CaHfO3/NaSbO3 heterostructure grown on LSAT(001) by an ML model of a dielectric-dependent hybrid + SOC (remark: this method failed a lab check) => valence band lineup (CaHfO3 measured from NaSbO3) 0.68 eV
BaZr0.5Sn0.5O3/LaLuO3 on BaZrO3(001) by an ML model of a dielectric-dependent hybrid + SOC (remark: this method failed a lab check) => valence band lineup (BaZr0.5Sn0.5O3 measured from LaLuO3) -0.72 eV
PbTiO3/KNb0.5Ta0.5O3 heterostructure grown on K0.5Ag0.5TaO3(001) by an ML model of a dielectric-dependent hybrid + SOC (remark: this method failed a lab check) => valence band lineup (PbTiO3 measured from KTa0.5Nb0.5O3) 1.12 eV
β-Ga0.5Al1.5O3/β-Ga2O3 heterostructure grown on β-Al1.25In0.5Ga0.25O3(−201) by an ML model of a dielectric-dependent hybrid + SOC (remark: this method failed a lab check) => valence band lineup (β-Al1.5Ga0.5O3 measured from β-Ga2O3) -0.35 eV
KNbO3/CaZrO3 on SrGeO3(001) by an ML model of a dielectric-dependent hybrid + SOC (remark: this method failed a lab check) => valence band lineup (KNbO3 measured from CaZrO3) 0.21 eV
β-Ga0.75Al1.25O3/β-Al1.5In0.25Ga0.25O3 heterostructure grown on β-Ga2O3(−201) by an ML model of a dielectric-dependent hybrid + SOC (remark: this method failed a lab check) => valence band lineup (β-Al1.25Ga0.75O3 measured from β-Al1.5In0.25Ga0.25O3) -0.10 eV
β-In0.25Al0.75GaO3/β-Ga1.5Al0.5O3 heterostructure grown on β-Al0.5In0.25Ga1.25O3(−201) by an ML model of a dielectric-dependent hybrid + SOC (remark: this method failed a lab check) => valence band lineup (β-Al0.75In0.25GaO3 measured from β-Al0.5Ga1.5O3) 0.05 eV
β-In0.25Ga1.75O3/β-Al0.25In0.25Ga1.5O3 on β-AlGaO3(010) by an ML model of a dielectric-dependent hybrid + SOC (remark: this method failed a lab check) => valence band lineup (β-In0.25Ga1.75O3 measured from β-Al0.25In0.25Ga1.5O3) -0.03 eV
β-Al1.25In0.5Ga0.25O3/β-Al0.5In0.25Ga1.25O3 heterostructure grown on β-Ga2O3(001) by an ML model of a dielectric-dependent hybrid + SOC (remark: this method failed a lab check) => valence band lineup (β-Al1.25In0.5Ga0.25O3 measured from β-Al0.5In0.25Ga1.25O3) -0.18 eV
AgNbO3/KNb0.75Sb0.25O3 on La0.5Bi0.5LuO3(001) by an ML model of a dielectric-dependent hybrid + SOC (remark: this method failed a lab check) => valence band lineup (AgNbO3 measured from KNb0.75Sb0.25O3) 0.68 eV
PbTiO3/LaAlO3 heterostructure grown on LaAl0.5Ga0.5O3(001) by an ML model of a dielectric-dependent hybrid + SOC (remark: this method failed a lab check) => valence band lineup (PbTiO3 measured from LaAlO3) 1.34 eV
KNbO3/K0.5Ag0.5Nb0.75Sb0.25O3 heterostructure grown on KTaO3(001) by an ML model of a dielectric-dependent hybrid + SOC (remark: this method failed a lab check) => valence band lineup (KNbO3 measured from K0.5Ag0.5Nb0.75Sb0.25O3) -0.03 eV
β-Ga1.75Al0.25O3/β-Ga2O3 heterostructure grown on β-Al1.5Ga0.5O3(−201) by an ML model of a dielectric-dependent hybrid + SOC (remark: this method failed a lab check) => valence band lineup (β-Al0.25Ga1.75O3 measured from β-Ga2O3) -0.03 eV
PbZrO3/NaSbO3 on LaScO3(001) by an ML model of a dielectric-dependent hybrid + SOC (remark: this method failed a lab check) => valence band lineup (PbZrO3 measured from NaSbO3) 1.30 eV
BiScO3/LaGaO3 heterostructure grown on AgNbO3(001) by an ML model of a dielectric-dependent hybrid + SOC (remark: this method failed a lab check) => valence band lineup (BiScO3 measured from LaGaO3) 0.99 eV
β-AlGa0.75In0.25O3/β-Ga2O3 heterostructure grown on β-Al0.25Ga1.75O3(010) by an ML model of a dielectric-dependent hybrid + SOC (remark: this method failed a lab check) => valence band lineup (β-AlIn0.25Ga0.75O3 measured from β-Ga2O3) -0.06 eV